# Values estimated by a neural network for known or invented materials (not first-principles results)

crystal; symmetry; method; result
Bi₂Ba₂CsO₇(001) surface; I4mm, no. 107; ML-r2SCAN; surface energy per unit area 0.32 J/m²
Sr3Ag3Ga; C2/m; ML-r2SCAN; plasma frequency ωp 2.75 eV
film of monoclinic ZrSe₃(001) on orthorhombic Sb₂S₃(100); -; ML-r2SCAN+rVV10 with HSE06 band edges; valence band lineup (film measured from the substrate) -0.14 eV
Sc₉Al₄Te₂Pd₁₆Se₂; Pbam, no. 55; ML-HSE06; estimated energy band gap 0.00 eV